{"formula": "cadmium gallium selenide (CdGa₂Se₄)", "sg": "I-42m", "xc": "ML-r²SCAN and PBEsol+U", "highest shear-mode piezoelectric charge coefficient [pC/N]": 6.0}
{"formula": "Y₁₂TaCo₃Sn₁₂Pd₃₆", "sg": "C2/m", "xc": "ML-r²SCAN", "imaginary part of the interband dielectric function at 1.5 eV": 25.3}
{"formula": "TiRu₅ intermetallic", "sg": "Cmmm", "xc": "ML-r²SCAN", "C_abs/V of a small sphere in water (700–1350 nm) [μm²/μm³]": 2.33}
{"formula": "rubidium thallium iodide (Rb₄TlI₅)", "sg": "Immm", "xc": "ML-r²SCAN + SOC", "k-linear conduction-band spin-splitting coefficient [eV Å]": 0.0000}
{"formula": "Sr₃VSiBiSe₈", "sg": "I4mm", "case": "evaluated at temperature T = 300 K", "xc": "ML-r²SCAN+rVV10", "frequency at which the normalised accumulated lattice thermal conductivity reaches 50% [cm⁻¹]": 30.9}
{"formula": "ScHfGa intermetallic", "sg": "P6₃/mmc", "xc": "ML-r²SCAN", "color coordinate L*": 75.8}
{"formula": "Te2SO4F6", "sg": "P212121", "xc": "ML-r²SCAN shifted to the HSE06 gap", "refractive index along the c axis at 589 nm": 1.70}
{"formula": "P4/mmm CuAu(101) on R-3m CaCN2(01-12)", "xc": "ML-r²SCAN+rVV10", "dipole potential step across the interface [eV]": 1.56}